# Output of a DFT surrogate (not first-principles results)

| formula | space group | theory | remark | highest optical phonon frequency at Γ [cm-1] |
|---|---|---|---|---|
| Ta2AsPO10 | P21 | ML-r²SCAN+rVV10 | without LO-TO splitting | 1168 |